These calculated values have been blurred a little, so none is exact

We ran approximate r²SCAN on vacancy-mediated rhenium diffusion on the gold sublattice in Au and found that its migration barrier for 3D diffusion is 1.6 eV.
We ran approximate r²SCAN on vacancy-mediated chromium diffusion on the zirconium sublattice in rocksalt ZrN (remark: The lowest form has the vacancy as far from the guest as the definition allows, so they may repel, and be kept together only by the definition) and found that its migration barrier for 3D diffusion is 3.57 eV.
We ran approximate r²SCAN on S migration by the vacancy mechanism in AlAs (F-43m) (zinc-blende, on As's site, paired with a vacancy of As, charge +2) (remark: The guest and the vacancy have formal charges of one sign, so they may repel, and be kept together only by the definition) and found that its migration barrier for 3D diffusion is 2.59 eV.
We ran approximate r²SCAN on vacancy-mediated chlorine diffusion on the oxygen sublattice in tetragonal SnO (+1 charge state) and found that its E_mig within the (0 0 1) plane is 1.77 eV.
We ran approximate r²SCAN on Li migration by the interstitial mechanism in La2O3 (P-3m1) (hexagonal, charge +1) (remark: The lowest form's or the saddle's largest moves, in the smaller cell and then in HSE06, add up to over 0.8 Å, so HSE06's value is less sure) and found that its E_mig within the (0 0 1) plane is 0.61 eV.
We ran approximate HSE on Fe(i) migration in β-Si3N4 (+1 charge state, unpaired electrons: 3) and found that its migration barrier height along [0 0 1] is 0.25 eV.
We ran approximate r²SCAN on vacancy-mediated gold diffusion on the platinum sublattice in Pt and found that its migration barrier for 3D diffusion is 1.28 eV.
When Zr migration by the vacancy mechanism in HfO2 (Pca21) (polar orthorhombic, on Hf's site, paired with a vacancy of Hf, charge -4) is calculated with approximate r²SCAN (remark: The r2SCAN search in 96 sites also met a path whose top is at only about 2.3 eV), the E_mig within the (0 1 0) plane is 2.33 eV.
We ran approximate r²SCAN on In(i) migration in ZnTe (+3 charge state) (remark: In r2SCAN a form with the displaced host atom further from the guest, or the host further rearranged, lies up to 0.9 eV below the lowest compact form) and found that its migration barrier for 3D diffusion is 0.22 eV.
When Cr(i) migration in MgO (+1 charge state, unpaired electrons: 5) is calculated with approximate r²SCAN, the migration barrier for 3D diffusion is 0.98 eV.
We ran approximate HSE on C migration by the interstitial mechanism in ZnSe (F-43m) (zinc-blende, charge +2) and found that its migration barrier for 3D diffusion is 0.91 eV.
We ran approximate r²SCAN on W migration by the interstitial mechanism in SnO2 (P42/mnm) (rutile, charge +6) (remark: r2SCAN's barrier changed by -0.32 eV from the smaller supercell to the larger, so it may not be converged in the cell's size; In r2SCAN another form that isn't compact lies up to 0.2 eV below the one that the barrier counts from; The lowest form's or the saddle's largest moves, in the smaller cell and then in HSE06, add up to over 0.8 Å, so HSE06's value is less sure) and found that its E_mig within the (0 0 1) plane is 1.47 eV.